Estimates only: a machine-learned model predicted what each named method would give, and no value below is a calculation or measurement. Some random noise has been added.

Note on the Co_i defect at the plane of contact between YZn and Si(001) (remark: an idealized interface): segregation energy (negative when the best interface site is more stable than a site inside the semiconductor) with surrogate r2SCAN is -2.0 eV.
Surrogate r2SCAN predicts the segregation energy for the Sn_Si substitutional defect where PtSn4 meets Si(110) (remark: an idealized interface) to be about -0.2 eV.
For Cr on Ge(111) with P on a host lattice site at the interface (remark: an idealized interface), surrogate r2SCAN gives the dopant segregation energy (best interface site relative to the semiconductor interior, negative if the interface is preferred) as -2.1 eV.
For interstitial B placed at the amorphous Ti0.8B0.2O1.63N0.18-on-SiGe(001) interface (remark: an idealized interface; a learned potential made the glass), the surrogate r2SCAN interfacial dopant segregation energy is -1.71 eV.
Question: For the Y/Ge(111) heterointerface hosting a single O interstitial (remark: an idealized interface), what is the best-site segregation energy (interface minus semiconductor interior) in surrogate r2SCAN? Answer: -3.66 eV.
